Machine-learning estimates, not calculations

{"formula": "zinc-blende GaP", "sg": "F-43m, cubic", "case": "zirconium–beryllium defect pair (Zr_Ga–Be_Ga)", "xc": "estimated HSE06", "binding energy of the complex (positive means attraction) for neutral pair from neutral constituents [eV]": 2.27}
{"formula": "α-Al2O3", "sg": "R-3c", "case": "vacancy of Al next to a vacancy of Al", "xc": "ML-HSE06", "binding energy of the complex (positive means attraction) for (V_Al–V_Al)³⁺ from V_Al⁺ + V_Al²⁺ [eV]": 0.38}
{"formula": "monoclinic Ga2O3", "case": "strontium–iron defect pair (Sr_Ga–Fe_Ga)", "xc": "ML-predicted HSE06", "binding energy of the complex (positive means attraction) for (Fe_Ga–Sr_Ga)⁰ from Fe_Ga⁰ + Sr_Ga⁰ [eV]": 0.52}
{"formula": "zinc-blende GaAs", "sg": "F-43m, cubic", "case": "zinc–manganese defect pair (Zn_Ga–Mn_Ga)", "xc": "estimated HSE06", "binding energy of the complex (positive means attraction) for (Mn_Ga–Zn_Ga)⁻ from Mn_Ga⁰ + Zn_Ga⁻ [eV]": 0.06}
{"formula": "HfZrO4", "sg": "Pc, monoclinic", "case": "magnesium–germanium defect pair (Mg_Hf–Ge_Zr), ordered arrangement of the alloy atoms", "xc": "ML-estimated HSE06", "binding energy of the complex (positive means attraction) for (Ge_Zr–Mg_Hf)⁺ from Ge_Zr⁰ + Mg_Hf⁺ [eV]": 0.85}
{"formula": "bixbyite In2O3", "case": "nitrogen–titanium defect pair (N_i–Ti_In)", "xc": "estimated HSE06", "binding energy of the complex (positive means attraction) for neutral pair from neutral constituents [eV]": 1.4}
{"formula": "2H-WSe2", "case": "nickel–scandium defect pair (Ni_i–Sc_W)", "xc": "ML-HSE06", "binding energy of the complex (positive means attraction) for (Sc_W–Ni_i)⁰ from Sc_W⁻ + Ni_i⁺ [eV]": 0.8}
{"formula": "diamond cubic Si", "case": "lithium–boron defect pair (Li_i–B_Si)", "xc": "estimated HSE06", "binding energy of the complex (positive means attraction) for (B_Si–Li_i)⁰ from B_Si⁻ + Li_i⁺ [eV]": 0.34}
{"formula": "2H-MoS2", "sg": "P63/mmc", "case": "Nb on Mo's site next to a vacancy of Mo", "xc": "surrogate HSE06", "binding energy of the complex (positive means attraction) for (Nb_Mo–V_Mo)⁻ from Nb_Mo⁻ + V_Mo⁰ [eV]": 0.21}
{"formula": "4H-SiC", "sg": "P63mc", "case": "S on C's site next to interstitial vanadium (V, which isn't a vacancy)", "xc": "surrogate HSE06", "binding energy of the complex (positive means attraction) for (S_C–vanadium_i)³⁺ from S_C²⁺ + vanadium_i⁺ [eV]": -0.83}
{"formula": "alpha-quartz SiO2", "case": "beryllium–beryllium defect pair (Be_i–Be_Si)", "xc": "surrogate HSE06", "binding energy of the complex (positive means attraction) for neutral pair from neutral constituents [eV]": 9.37}
{"formula": "zinc-blende ZnS", "sg": "F-43m", "case": "Ba on Zn's site next to Li on Zn's site", "xc": "ML-HSE06", "binding energy of the complex (positive means attraction) for Fermi energy at the conduction band edge [eV]": 0.12}
{"formula": "baddeleyite (ZrO2)", "case": "chlorine–lanthanum defect pair (Cl_i–La_Zr)", "xc": "ML-HSE06", "binding energy of the complex (positive means attraction) for (La_Zr–Cl_i)⁰ from La_Zr⁻ + Cl_i⁺ [eV]": 0.73}
{"formula": "monoclinic HfO2", "sg": "P21/c", "case": "C on O's site next to Re on Hf's site", "xc": "ML-estimated HSE06", "binding energy of the complex (positive means attraction) for (C_O–Re_Hf)³⁻ from C_O²⁻ + Re_Hf⁻ [eV]": 0.31}
{"formula": "C", "sg": "Fd-3m", "case": "vacancy of C next to interstitial Co", "xc": "ML-estimated HSE06", "binding energy of the complex (positive means attraction) for neutral pair from neutral constituents [eV]": 7.16}
{"formula": "cubic ZnSe", "case": "tin–aluminum defect pair (Sn_Zn–Al_Zn)", "xc": "ML-estimated HSE06", "binding energy of the complex (positive means attraction) for neutral pair from neutral constituents [eV]": 0.21}
{"formula": "wurtzite AlN", "case": "silicon–manganese defect pair (Si_Al–Mn_Al)", "xc": "ML-predicted HSE06", "binding energy of the complex (positive means attraction) for Fermi energy at mid-gap [eV]": 0.67}
{"formula": "hafnon (HfSiO4)", "case": "titanium–tin defect pair (Ti_Hf–Sn_Si)", "xc": "estimated HSE06", "binding energy of the complex (positive means attraction) for neutral pair from neutral constituents [eV]": 0.26}
{"formula": "InGaZnO4", "sg": "P2/m, monoclinic", "case": "manganese–tungsten defect pair (Mn_i–W_In), ordered arrangement of the alloy atoms", "xc": "ML-HSE06", "binding energy of the complex (positive means attraction) for (W_In–Mn_i)²⁺ from W_In⁺ + Mn_i⁺ [eV]": 0.46}
{"formula": "tetragonal SrTiO3", "case": "sodium–potassium defect pair (Na_Ti–K_Sr)", "xc": "ML-predicted HSE06", "binding energy of the complex (positive means attraction) for (K_Sr–Na_Ti)⁴⁻ from K_Sr⁻ + Na_Ti³⁻ [eV]": -0.29}
{"formula": "zinc-blende CdTe", "sg": "F-43m", "case": "Li on Cd's site next to interstitial Cu", "xc": "ML-estimated HSE06", "binding energy of the complex (positive means attraction) for Fermi energy at the conduction band edge [eV]": 0.5}
{"formula": "hexagonal GaN", "case": "tin–copper defect pair (Sn_Ga–Cu_Ga)", "xc": "surrogate HSE06", "binding energy of the complex (positive means attraction) for (Cu_Ga–Sn_Ga)⁺ from Cu_Ga⁰ + Sn_Ga⁺ [eV]": 0.12}
{"formula": "h-BN", "sg": "P63/mmc, hexagonal", "case": "nitrogen–hafnium defect pair (N_B–Hf_B)", "xc": "ML-HSE06", "binding energy of the complex (positive means attraction) for Fermi energy at the valence band edge [eV]": -0.28}
{"formula": "α-SnO", "sg": "P4/nmm", "case": "Al on Sn's site next to K on Sn's site", "xc": "surrogate HSE06", "binding energy of the complex (positive means attraction) for (Al_Sn–K_Sn)²⁻ from Al_Sn⁻ + K_Sn⁻ [eV]": -0.01}
{"formula": "diamond-cubic Ge", "sg": "Fd-3m", "case": "Bi on Ge's site next to Te on Ge's site", "xc": "ML-HSE06", "binding energy of the complex (positive means attraction) for neutral pair from neutral constituents [eV]": 0.33}
{"formula": "hexagonal La2O3", "sg": "P-3m1", "case": "Fe on La's site next to Zr on La's site", "xc": "estimated HSE06", "binding energy of the complex (positive means attraction) for (Fe_La–Zr_La)⁰ from Fe_La⁻ + Zr_La⁺ [eV]": 0.4}
{"formula": "zinc-blende SiGe", "sg": "F-43m, cubic", "case": "tin–hafnium defect pair (Sn_Ge–Hf_Ge), ordered arrangement of the alloy atoms", "xc": "surrogate HSE06", "binding energy of the complex (positive means attraction) for neutral pair from neutral constituents [eV]": 0.03}
{"formula": "wurtzite ZnO", "case": "cobalt–carbon defect pair (Co_i–C_O)", "xc": "ML-HSE06", "binding energy of the complex (positive means attraction) for (C_O–Co_i)²⁺ from C_O⁰ + Co_i²⁺ [eV]": 1.41}
{"formula": "wurtzite BeO", "case": "titanium–sodium defect pair (Ti_Be–Na_Be)", "xc": "ML-HSE06", "binding energy of the complex (positive means attraction) for neutral pair from neutral constituents [eV]": 5.24}
{"formula": "beta-Si3N4", "case": "phosphorus–carbon defect pair (P_N–C_N)", "xc": "surrogate HSE06", "binding energy of the complex (positive means attraction) for (C_N–P_N)⁰ from C_N⁰ + P_N⁰ [eV]": 0.4}
{"formula": "zinc-blende InP", "sg": "F-43m", "case": "Cd on In's site next to Nb on In's site", "xc": "surrogate HSE06", "binding energy of the complex (positive means attraction) for neutral pair from neutral constituents [eV]": 1.37}
{"formula": "tetragonal rutile SnO2", "case": "nitrogen–barium defect pair (N_O–Ba_Sn)", "xc": "ML-estimated HSE06", "binding energy of the complex (positive means attraction) for (Ba_Sn–N_O)²⁻ from Ba_Sn²⁻ + N_O⁰ [eV]": -0.16}